{"formula": "PtTe2/MoTe2 monolayer junction", "xc": "ML-r2SCAN+rVV10", "unrelaxed work of separation [J/m²]": 0.28}
{"formula": "CuAg7Sn4Hg4Se16", "sg": "P-1, triclinic", "case": "Co atom occupying a Sn lattice site (Co_Sn), in the growth that favours it most", "xc": "ML-r2SCAN+rVV10 with HSE06 band edges", "remark": "further charges may be stable", "formation energy with Fermi level in mid gap [eV]": 1.19}
{"formula": "K3In3PtO8", "sg": "P1", "xc": "ML-DFT (r2SCAN)", "electron effective mass [m_e]": 0.87}
{"formula": "two-layer KI2O4F7", "xc": "ML-r2SCAN+rVV10", "remark": "this method failed a lab check", "work of separation [J/m²]": 0.315}
{"formula": "amorphous As22Si7S54Se17", "xc": "ML-r2SCAN+rVV10", "remark": "a learned potential made the glass", "density [g/cm³]": 2.95}
{"formula": "Zn2Sb", "sg": "Fd-3m, cubic", "xc": "ML-r2SCAN+D4", "bulk modulus [GPa]": 64}
{"formula": "Pnma SrH2(100) on Immm CsS(101)", "xc": "ML-r2SCAN+rVV10 with HSE06 band edges", "valence offset (film less substrate) [eV]": -0.23}
{"formula": "Na2PO3F", "sg": "P2_12_12_1, orthorhombic", "xc": "ML-DFT (r2SCAN)", "predicted band gap [eV]": 5.59}
{"formula": "SrSe", "sg": "Fm-3m", "case": "As on Se's site", "xc": "ML-r2SCAN+rVV10 with HSE06 band edges", "remark": "further charges may be stable", "transition level above valence band (+1/0) [eV]": 0.39}
{"formula": "C14H14ClNO5", "sg": "P21", "xc": "ML-r2SCAN+rVV10", "formation energy [eV/atom]": -0.29}
{"formula": "HgZnS (Hg fraction 0.5)/GaAs heterojunction on a (110) Ge substrate", "xc": "ML-HSE06+SOC", "remark": "this method failed a lab check", "electron barrier from the first layer into the second [eV]": 0.74}
{"formula": "Cr0.17S0.83 glass", "xc": "ML-DFT (r2SCAN)", "remark": "a learned potential made the glass", "static dielectric constant": 6.98}
{"formula": "monolayer MoS2 on Pt3Sn(111)", "xc": "ML-r2SCAN+rVV10 with HSE06 band edges", "remark": "this method failed a lab check", "electron barrier [eV]": 0.69}
{"formula": "NaNi34Zn23GaGe5", "sg": "Cmmm, orthorhombic", "xc": "ML-DFT (r2SCAN)", "shear modulus [GPa]": 60}
{"formula": "K2CdCr4O14·2H2O", "sg": "P-1", "xc": "ML-hybrid DFT (HSE06)", "electronic permittivity": 2.86}
{"formula": "amorphous Sn67In18Ga15 oxide", "xc": "ML-r2SCAN+rVV10", "remark": "a learned potential made the glass", "formation energy [eV/atom]": -1.78}
{"formula": "LaSi/AlAs (001)", "xc": "ML-r2SCAN with HSE06 band edges", "remark": "this method failed a lab check", "electron barrier [eV]": 0.50}
{"formula": "Sc2Cu4Zn3", "sg": "Pmmm", "xc": "ML-DFT (r2SCAN)", "shear modulus [GPa]": 44.3}
{"formula": "Sc5ZrMg4", "sg": "P4/mmm, tetragonal", "xc": "ML-DFT (r2SCAN)", "bulk modulus [GPa]": 54}
{"formula": "C18H16BrNO4", "sg": "P21", "xc": "ML-hybrid DFT (HSE06)", "predicted band gap [eV]": 3.91}
{"formula": "SrGe on diamond(110)", "xc": "ML-r2SCAN with HSE06 band edges", "remark": "this method failed a lab check", "electron barrier [eV]": 3.86}
{"formula": "BaRe2O8·H2O", "sg": "P-1, triclinic", "xc": "ML-hybrid DFT (HSE06)", "electronic permittivity": 2.79}
{"formula": "Ca3ScFeSiS8", "sg": "P2_1/c, monoclinic", "xc": "ML-DFT (r2SCAN)", "bulk modulus [GPa]": 50.2}
{"formula": "Ta4Rh9Pt7", "sg": "Pm, monoclinic", "case": "(1 1 0) surface", "xc": "ML-DFT (r2SCAN)", "surface energy [J/m2]": 2.42}
{"formula": "Cr5Te4Se4", "sg": "C2/m, monoclinic", "xc": "ML-vdW-DF-cx", "predicted band gap [eV]": 0.00}
{"formula": "Sr3La2Nd6In4O21", "sg": "P4_2/mnm, tetragonal", "xc": "ML-DFT (r2SCAN)", "electron effective mass [m_e]": 0.52}
{"formula": "P42/mnm RuO2(110) on P42/mnm MgF2(100)", "xc": "ML-r2SCAN+rVV10", "remark": "this method failed a lab check", "work of separation [J/m²]": 1.28}
{"formula": "PbZr0.25Ti0.75O3/Y0.5Bi0.5ScO3 heterojunction on a (001) PbZrO3 substrate", "xc": "an ML model of a dielectric-dependent hybrid+SOC", "remark": "this method failed a lab check", "hole barrier from the first layer into the second [eV]": 0.22}
{"formula": "Ti6InBi", "sg": "Amm2, orthorhombic", "case": "(1 1 3) surface", "xc": "ML-RPBE", "adsorption energy of CO by RPBE [eV]": -2.87}
{"formula": "SmReCu", "sg": "Imma, orthorhombic", "case": "(1 0 3) surface", "xc": "ML-DFT (r2SCAN)", "surface energy [J/m2]": 1.63}
{"formula": "Cs2ZnTiO4", "sg": "P-1, triclinic", "xc": "ML-DFT (r2SCAN)", "formation energy [eV/atom]": -2.36}
{"formula": "La2PtZrO6", "sg": "C2/m, monoclinic", "xc": "ML-DFT (r2SCAN)", "formation energy [eV/atom]": -3.07}